Surrogate-model predictions

4H-SiC, In–vacancy pair moving on the Si sublattice, charge state 0 by surrogate DFT-r2SCAN => migration barrier 5.77 eV